Crystal	Method	Interface energy [J/m²]
Er5Si3 on O-terminated diamond(001)	ML-r2SCAN	-5.3
VRh/InAlP₂(001) Schottky contact	ML-r2SCAN	0.0
cobalt disilicide/beryllium telluride (001) Schottky contact	ML-r2SCAN	1.6
Rh₂Ge/AlGaAs₂(001) Schottky contact	ML-r2SCAN	0.7
YSn₃/gallium antimonide (110) Schottky contact	ML-r2SCAN	0.1
niobium trialuminide/aluminum nitride (0001) Schottky contact	ML-r2SCAN	2.0
dicobalt silicide/AlGaN₂(000-1) Schottky contact	ML-r2SCAN	2.5
beryllium/6H-SiC(000-1) Schottky contact	ML-r2SCAN	2.1